crystal & method & free energy of solute segregation to grain boundaries [eV] \\
\hline
W with O in solid solution (750 K) & ML-r²SCAN & -3.14 \\